According to ML-r²SCAN, tetragonal Ba$_{2}$Mg$_{6}$Zn$_{7}$GeBi$_{3}$Pt$_{4}$ [I4/m] has an ε″ (interband, 5 eV) of 5.50.
At the ML-r²SCAN level, tetragonal LaZrTiGa$_{2}$ [I$\bar{4}$m2] shows an ε″ (interband, 5 eV) of 7.98.
According to ML-r²SCAN, Hf5Ga3FePd15 [C2] has an ε″ (interband, 5 eV) of 9.6.
According to ML-r²SCAN, cubic Mg$_{8}$Ir$_{4}$B [Fd$\bar{3}$m] has an ε″ (interband, 5 eV) of 4.71.
According to ML-r²SCAN, Ga2Fe4Sn4AuSe2 [F-43m] has an ε″ (interband, 5 eV) of 8.39.
At the ML-r²SCAN level, LaCoAgAl [F-43m] shows an ε″ (interband, 5 eV) of 7.33.
At the ML-r²SCAN level, rhombohedral La$_{4}$SrCa$_{8}$ [R$\bar{3}$m] shows an ε″ (interband, 5 eV) of 2.45.
At the ML-r²SCAN level, hexagonal Nb$_{4}$InC$_{2}$N [P$\bar{6}$m2] shows an ε″ (interband, 5 eV) of 11.3.